Estimates, from a fitted model

Each compound, then its ML-estimated average atomic volume [Å³]
Ni2CuO4, 9.70
Na3P4O11, 12.80
CsCdP, 30.2
Sr2PbN2O6, 15.33
Ca3GdRu2O9, 12.45
MnSe4, 24.4
In2As11H3, 22.2
Tl4Bi2Se9, 28.5